# Output of a DFT surrogate for materials that may not exist (not calculations)

At the ML-GW (G0W0@r2SCAN) level, SrMgSi₂O₆ (space group C2/c) shows a predicted band gap Eg of 8.2 eV.